Estimated by a model fitted to DFT

| Compound | Functional | Remark | Work of separation [J m⁻²] |
|---|---|---|---|
| Ti (0001)/Si-terminated Mo₃Si (110) | estimated r2SCAN+rVV10 | this method has passed no lab check, and failed one on pairs that react | 4.66 |